| Compound | Space group | Theory | Shear modulus [GPa] |
|---|---|---|---|
| SnNbAsRu | P4mm | ML-r2SCAN meta-GGA | 57 |